Approximate values: calculated results with some random noise added.

Result for Ge migration by the vacancy mechanism in ZrO2 (P21/c, monoclinic, on Zr's site, paired with a vacancy of Zr, charge -4), approximate r2SCAN level, [0 0 1] migration barrier: 2.4 eV.
As for a Pd (111) coating on ZrSiO₄ (101) (remark: this method failed a lab check: a work of adhesion's change between two substrates), the work of separation with approximate r2SCAN+rVV10 comes out at 1.26 J/m^2.
We consider interstitial Hf diffusion in ordered zinc-blende Si₀.₅Ge₀.₅ (charge state +1, unpaired electrons: 3) (remark: If the spin changes on the way, to 1 unpaired electrons, the barrier in r2SCAN could be as low as 1.88 eV; If the spin changes on the way, to 1 unpaired electrons, the barrier in HSE06 could be as low as 1.95 eV), for which the approximate r2SCAN 3D migration barrier is about 1.84 eV.
Result for a Hf(Y)-V(Y) pair in cubic Y₂O₃ (remark: the host may rearrange around Hf_Y–v_Y(+1)), approximate HSE06 level, (−2/+1) CTL below the CBM: about 4.15 eV.
We consider diffusion of O-site F via O vacancies in β-Ga₂O₃ (charge state +3) (remark: The guest and the vacancy have formal charges of one sign, so they may repel, and be kept together only by the definition), for which the approximate r2SCAN upper-bound estimate of the three-dimensional migration energy barrier is 3.45 eV.
In the case of Ge migration by the vacancy mechanism in Co (P63/mmc, hcp, on Co's site, paired with a vacancy of Co), the 3D migration barrier from approximate r2SCAN is 0.40 eV.
For the junction between Al₀.₁₂₅Ga₀.₈₇₅As₀.₅P₀.₅ and GaAs (substrate: In₀.₂₅Ga₀.₇₅P(001)), the VBM of the first layer relative to the second layer at the approximate HSE06+SOC level of theory is about -0.50 eV.
Using approximate r2SCAN, we find that the [0 1 0] migration barrier for diffusion of Ga-site In via Ga vacancies in β-Ga₂O₃ (charge state -3) (remark: The r2SCAN search in the smaller supercell gave a path whose top lies 0.4 eV above this path's highest saddle in that same cell) is about 1.93 eV.
